Machine-learning estimates, not calculations

Al2O3 in C2/m, #12, vacancy-assisted diffusion of substitutional Lu on Al sites, θ-phase, q = -3 by estimated DFT (r2SCAN) -> migration barrier 2.78 eV
ordered Hf0.5Zr0.5O2 in Pc, #7, Ca substitutional on Zr next to a Be substitutional on Hf, ordered alloy by surrogate hybrid DFT (HSE06) -> E_bind (energy cost of separating the pair) for EF at the CBM -0.26 eV
monoclinic HfO2 in P21/c, C on O's site next to Ni on Hf's site by estimated hybrid DFT (HSE06) (remark: shallow levels aren't counted) -> (2-/4-) transition level below the conduction band 1.77 eV
fluorite CaF2, Y substitutional on Ca next to an In substitutional on Ca by surrogate hybrid DFT (HSE06) -> E_bind (energy cost of separating the pair) for In_Ca^{-} + Y_Ca^{+} → (In_Ca-Y_Ca)^{0} 0.72 eV
GaInO4Zn in P2/m, #10, Sr substitutional on Ga next to an Al substitutional on Ga, ordered alloy by ML-predicted hybrid DFT (HSE06) -> E_bind (energy cost of separating the pair) for Al_Ga^{0} + Sr_Ga^{0} → (Al_Ga-Sr_Ga)^{0} 0.13 eV
quartz-type GeO2, Sr substitutional on Ge next to an I substitutional on O by surrogate hybrid DFT (HSE06) (remark: shallow levels aren't counted) -> (0/-) acceptor level below the conduction band 2.8 eV
2H-WS2 in P63/mmc, Na on W's site next to O on S's site by ML-hybrid DFT (HSE06) (remark: shallow levels aren't counted) -> (-/2-) double acceptor level above the valence band 0.75 eV
4H-CSi, interstitial O atom next to a Sc substitutional on Si by ML-estimated hybrid DFT (HSE06) -> E_bind (energy cost of separating the pair) for Sc_Si^{0} + O_i^{0} → (Sc_Si-O_i)^{0} 1.33 eV